β-Al1.5Ga0.5O3/β-Al1.5In0.5O3 on β-Ga2O3(001) by an ML model of a dielectric-dependent hybrid with spin–orbit coupling (remark: this method failed a lab check) -> valence band offset ΔEv (positive if lower in β-Al₁.₅In₀.₅O₃) -0.04 eV
(10-1)-oriented Ir₁₅Lu₃PdRu₃ surface (C2/m, #12) by ML-r²SCAN -> E_vac − EF 4.51 eV
amorphous S19Si10Te71 by ML-r2SCAN+D3 (remark: a learned potential made the glass) -> formation energy per atom -0.02 eV per atom
samarium on a β-Ga₂O₃(100) substrate by ML-r2SCAN with HSE06 band edges (remark: this method failed a lab check; 4f levels left out) -> Schottky barrier Φn 0.05 eV
a-Al₂O₃/La₃Au interface by ML-r²SCAN (remark: a learned potential made the glass; this method failed a lab check) -> metal gate effective work function 3.39 eV
InGaAs (In content 87.5%)–InAlAs (In content 81.25%) heterointerface, coherently strained to (001)-oriented InP by ML-HSE06 with spin–orbit coupling (remark: this method failed a lab check) -> conduction band offset ΔEc (positive if lower in In₀.₈₇₅Ga₀.₁₂₅As) 0.25 eV
Na₂PbPuS₄ (P2/m, #10), Na and Pb on each other's sites, charge: 0 by ML-r²SCAN -> total energy change on exchanging the positions of two nearby atoms -0.06 eV
(140)-oriented CuLa₂Si surface (Amm2, #38) by ML-r²SCAN -> E_vac − EF 2.88 eV
CoF₅Ga (C2/c, #15) by ML-r2SCAN+U and HSE06 -> static relative permittivity 7.2
film of rhodium(110) on tantalum nitride (10-10) [P-6m2] by ML-r2SCAN+rVV10 (remark: this method failed a lab check) -> W_sep 3.10 J/m2
non-crystalline Mo₀.₇₈C₀.₂₂ (mass density 2.475 g cm⁻³) by ML-r2SCAN+rVV10 (remark: a learned potential made the glass) -> Young's modulus E 248 GPa
(112)-oriented IrMnSi₂Y surface (I-4m2, #119) by ML-r²SCAN -> surface energy σ 1.72 J/m2